Surrogate-model predictions

Ag on Zr's site next to P on O's site in monoclinic ZrO2 in P21/c was studied in estimated HSE (remark: shallow levels aren't counted), where its transition level above valence band (+4/+2) equals 1.82 eV.

Sc on Hf's site next to Zn on Hf's site in HfZrO4 in Pc (an ordered alloy) was studied in ML-estimated HSE, where its binding energy (positive if they attract) (Sc_Hf(-1) + Zn_Hf(-2) → Sc_Hf–Zn_Hf(-3)) equals -0.22 eV.

Interstitial Be next to interstitial H in α-quartz GeO2 in P3121 was studied in ML-predicted HSE (remark: shallow levels aren't counted), where its transition level above valence band (+3/+1) equals 2.7 eV.

The O-Sb pair (O(i)–Sb(Si)) in 4H-carborundum was studied in surrogate HSE, where its binding energy (positive if they attract) (Fermi level at the valence band's top) equals -0.44 eV.

Within ML-estimated HSE, the Ta-Hf pair (Ta(W)–Hf(W)) in 2H-tungsten disulphide in P63/mmc is found to have a binding energy (positive if they attract) (between neutral defects) of -0.03 eV.

The Cu-Te pair (Cu(i)–Te(O)) in bixbyite indium sesquioxide was studied in ML-HSE, where its binding energy (positive if they attract) (Fermi level at mid-gap) equals 0.38 eV.

Within surrogate HSE, C on N's site next to P on N's site in wurtzite AlN in P63mc (remark: shallow levels aren't counted) is found to have a transition level above valence band (0/-1) of 2.16 eV.

The Sr-Al pair (Sr(Si)–Al(Si)) in quartz (silicon dioxide) in P3221 was studied in ML-HSE (remark: shallow levels aren't counted), where its transition level above valence band (-1/-2) equals 3.59 eV.

Within ML-HSE, the Nb-Al pair (Nb(Ga)–Al(Ga)) in GaN (gallium(III) nitride) is found to have a binding energy (positive if they attract) (between neutral defects) of 0.02 eV.

Si-vacancy-assisted migration of Si-site Pt in fluorite-type cobalt disilicide was studied in ML-r²SCAN, where its migration barrier equals 1.88 eV.

Interstitial Zr (Zr(i)) diffusion in InP (indium(III) phosphide) (q = +2) was studied in ML-estimated r²SCAN, where its migration barrier equals 1.55 eV.

Within ML-HSE, the Zn-Ti pair (Zn(Ga)–Ti(In)) in CuAu-I ordered In0.5Ga0.5As (atomically ordered alloy) is found to have a binding energy (positive if they attract) (between neutral defects) of 0.92 eV.

The Cu-Li pair (Cu(i)–Li(Ga)) in beta-gallia was studied in ML-predicted HSE, where its binding energy (positive if they attract) (Li_Ga(-1) + Cu_i(+2) → Li_Ga–Cu_i(+1)) equals 2.34 eV.

Interstitial Sb (Sb(i)) diffusion in rutile titania (q = +3) was studied in ML-predicted r²SCAN, where its migration barrier equals 1.46 eV.

The Cl-B pair (Cl(i)–B(C)) in cubic diamond (carbon) was studied in surrogate HSE, where its binding energy (positive if they attract) (between neutral defects) equals 4.89 eV.

Within estimated r²SCAN, interstitial Cr (Cr(i)) diffusion in fluorite-type calcium difluoride (q = +1) is found to have a migration barrier of 1.9 eV.